Surrogate-model predictions

crystal & system & functional & binding energy (positive if they attract) (between neutral defects) [eV] \\
\hline
m-hafnium(IV) oxide & (Be_i + Co_i) complex & estimated DFT-HSE06 & 0.45 \\